Approximate values: calculated results with some random noise added.

For the complex binding energy (> 0 is attractive) for Vac_Al^{0} + Vac_As^{+1} ⇌ (Vac_Al–Vac_As)^{+1} of an aluminum–arsenic divacancy (Vac_Al–Vac_As) in zincblende AlAs (F-43m) (remark: v_Al can rearrange into a lower defect), approximate hybrid DFT (HSE06) yields about 2.3 eV.
Question: For lanthanum at the strontium position next to hydrogen at an interstitial site (La_Sr–H_i) in tetragonal O3SrTi (remark: sensitive to the host's soft mode; the perfect host can distort, which the reference lacks), what is the complex binding energy (> 0 is attractive) for La_Sr^{+1} + H_i^{+1} ⇌ (La_Sr–H_i)^{+2} in approximate hybrid DFT (HSE06)? Answer: -0.9 eV.
Question: For Ta-doped Cu at 500 K, what is the GB segregation free energy in approximate DFT (r2SCAN)? Answer: -0.47 eV.
The approximate hybrid DFT (HSE06) value of the metastable (+1/+2) CTL below the CBM for N on O's site next to Nb on Sn's site in rutile SnO2 (P42/mnm) is about 2.3 eV.
Approximate DFT (r2SCAN) predicts the energy of segregation to the interface from within GaAs for Sc in place of Al or Ga at the interface of AlAs on GaAs(001) (1.56×10¹⁴ per cm²) to be about -0.1 eV.
The entry for fluorine at the oxygen position next to nitrogen at the oxygen position (F_O–N_O) in cubic O3Y2 records the approximate hybrid DFT (HSE06) metastable (-2/-1) CTL below the CBM as 0.5 eV.
If you need the metastable (+4/+5) CTL above the VBM for germanium at the lanthanum position next to nitrogen at the oxygen position (Ge_La–N_O) in A-type La2O3 (remark: Ge_La–N_O(+5) may not be converged), approximate DFT (r2SCAN) gives 0.65 eV.
If approximate DFT (r2SCAN) is used for B_i migration in WC-type NTa (P-6m2), the resulting migration energy barrier E_m parallel to the (0 0 1) plane is about 0.28 eV.
System: F-43m TiCoSb(110) on Pmc21 ScAlN2(010) [wurtzite (10-10)]; functional: approximate r2SCAN+rVV10 with HSE06 band edges; barrier height for holes going from the film to the substrate: 1.74 eV.
In the approximate HSE06 + spin-orbit coupling description of the InP/InAs0.125P0.875 heterojunction, strained to InP (110), the barrier height for electrons going from the first layer to the second layer is about -0.49 eV.
What does approximate hybrid DFT (HSE06) give for the interface segregation energy E_seg with respect to bulk Ge of substitutional C on Ge or Si sites at the Ge/Si0.25Ge0.75(001) interface (1.59×10¹⁴ per cm²) (remark: the alloy is an ordered stand-in)? about -0.2 eV.
